CaMg2N2 (space group Pnma), (001) surface / ML-RPBE / RPBE adsorption energy of H -0.6 eV
ScCoGe (space group P4/nmm, #129), (0 0 1)-oriented surface / ML-r²SCAN / E_ads(O) from r2SCAN -1.3 eV
La8Bi5Se (space group I-4, #82), (1 0 0)-oriented surface / an ML model of the study of adsorption in HSE06+D4 (starting from r²SCAN's structures) / energy change on sulfur adsorption using the HSE06 hybrid functional with Grimme's D4 dispersion -3.8 eV
iridium monosilicide (IrSi) (space group Pnma, #62), (0 1 1)-oriented surface / ML-RPBE / RPBE Ead(OH) -0.7 eV
ordered Na0.75Li0.25Sc2Al7C7 (space group P-6m2, #187), (10-10)-oriented surface / an ML model of the study of adsorption in HSE06+D4 (starting from r²SCAN's structures) / energy of adsorption of OH from the D4-corrected HSE06 hybrid functional -1.9 eV
Sr3GeS (space group Pnma, #62), (1 0 0)-oriented surface / ML-RPBE / RPBE adsorption energy of C 3.5 eV
Rh2Ga3Po7S (space group Cm, #8), (1 1 -1)-oriented surface / ML-BEEF-vdW, on RPBE's structures / ΔE_CO* (BEEF-vdW) -1.2 eV
Ti2MoGa (space group P4/mmm, #123), (0 0 1)-oriented surface / ML-RPBE / RPBE adsorption energy of H -0.6 eV
SiBe3 (space group R-3m, #166), (0001)-oriented surface / ML-RPBE / RPBE Ead(OH) -0.9 eV
Pd6SnGeSb (space group P-6, #174), (10-10)-oriented surface / an ML model of the study of adsorption in HSE06+D4 (starting from r²SCAN+rVV10's structures) / energy change on oxygen adsorption using the HSE06 hybrid functional with Grimme's D4 dispersion 1.6 eV
Ti4GaSnN2 (space group P-6m2, #187), (10-10)-oriented surface / an ML model of the study of adsorption in HSE06 (starting from r²SCAN's structures) / adsorption energy E_ads of S at the HSE06 level -2.1 eV
Pt2Bi3Mg (space group P2_1, #4), (1 0 0)-oriented surface / ML-BEEF-vdW, on RPBE's structures / ΔE_CO* (BEEF-vdW) -0.8 eV